Task: estimate the ML-r2SCAN+rVV10 result for BiMg3N in Pm-3m (temperature: 300).
Answer: mean lattice thermal conductivity with one isotope of each element at 300 K by the Boltzmann equation in r2SCAN 7.4 W/(m K)

Task: estimate the ML-r2SCAN result for the (110) surface of GeO2 in I-42d (from the bulk band edges).
Answer: ionization potential 10.00 eV

Task: estimate the ML-r2SCAN result for Hf3WOs2N in Fd-3m.
Answer: plasma energy in r2SCAN 2.18 eV

Task: estimate the ML-r2SCAN+rVV10 result for PdHgSeO6 in P-31c.
Answer: bulk modulus 145 GPa

Task: estimate the ML-r2SCAN+rVV10 result for ScAsSe3 in Pnma.
Answer: bulk modulus 31.2 GPa

Task: estimate the ML-r2SCAN result for an Os3Zr gate electrode on a-HfO2 (remark: a learned potential made the glass; this method failed a lab check).
Answer: effective work function 3.96 eV

Q: What does ML-PBEsol give for Hg9Cd6Ca3Sr2Br5F5 in P3m1?
A: The shear modulus is 12.0 GPa.

Q: What does ML-r2SCAN give for ZrCaSb in I4/mmm?
A: The shear modulus is 35.4 GPa.

Task: estimate the ML-r2SCAN result for GdYO3 in Ibca (remark: without LO-TO splitting).
Answer: highest zone-center phonon frequency 579 cm⁻¹

Task: estimate the ML-HSE06 result for nitrogen-site oxygen (ON) in SrSi6N8 in Imm2 (remark: further charges may be stable).
Answer: transition level above valence band (+1/0) 4.08 eV

Task: estimate the ML-r2SCAN+rVV10 with HSE06 band edges result for the tetragonal GeO2(100)/AlP(110) heterojunction.
Answer: valence offset (film less substrate) -2.65 eV

Q: What does ML-r2SCAN give for Gd and Pd on each other's sites in Gd4PdO7 in C2/m (charge: 0)?
A: The energy to exchange two nearby atoms is 2.56 eV.